Predictions of a model fitted to DFT for real and hypothetical materials (not simulated directly).

| compound | space group | method | remark | result |
|---|---|---|---|---|
| Mo2AgO7 | P-421m | ML-r2SCAN | - | formation energy from the elements -1.6 eV atom⁻¹ |
| BaIn2Te2S2 | Cccm | ML-r²SCAN+rVV10 | - | formation energy from the elements -1.1 eV atom⁻¹ |
| a-In-Sn-Zn-O (cation ratio In:Sn:Zn = 45:29:26) | - | ML-r²SCAN+rVV10 | a learned potential made the glass | Young's modulus E 111 GPa |
| LiGaO2(010) covered by Sr(111) | - | ML-r²SCAN+rVV10 with HSE06 band edges | - | electron Schottky barrier 0.7 eV |
| Fm-3m ScS(100) on Pca21 CoAsS(010) | - | ML-r²SCAN+rVV10 with HSE06 band edges | this method failed a lab check | electron Schottky barrier 0.8 eV |
| C3H3CsN2O3S | P21/c | ML-HSE06 | - | estimated band-gap energy 6.1 eV |
| tetragonal La2O2Te(102)/trigonal Ge2As2Te5(0001) | - | ML-r²SCAN+rVV10 with HSE06 band edges | - | E_v(film) - E_v(substrate) 0.3 eV |
| Mo–W–Ni–Si amorphous alloy (48 at.% Mo, 17 at.% W, 15 at.% Ni and 20 at.% Si) | - | ML-r2SCAN | a learned potential made the glass; the modulus is about 15% above a fully relaxed glass's | Young's modulus E 198 GPa |
| cubic LuPd(100) on orthorhombic IrSi(011) | - | ML-r²SCAN+rVV10 | this method failed a lab check | work of separation 3.6 J/m2 |
| Fe(100)/single-layer PdS2 junction | - | ML-r²SCAN+rVV10 | - | unrelaxed work of adhesion 4.2 J/m2 |
| Cd2TeMo6Se10S3 | Pna21 | ML-r²SCAN+rVV10 | - | electron effective mass 1.1 m₀ |
| GaGe2N(001) slab | I-42d | ML-r²SCAN+rVV10 | - | γ_surf 1.1 J/m2 |
| CuNiFrAs2 | P4/nmm | ML-r2SCAN | - | modulus of rigidity (G) 19 GPa |
| SnCu2SrTe4(100) slab | Ama2 | ML-r2SCAN | - | ionization potential 4.2 eV |
| Cd2CsIBr4 | P3 | ML-HSE06 | - | estimated band-gap energy 3.1 eV |
| MoSi2(110)/single-layer SnO junction | - | ML-r²SCAN+rVV10 with HSE06 band edges | this method failed a lab check | electron Schottky barrier 1.6 eV |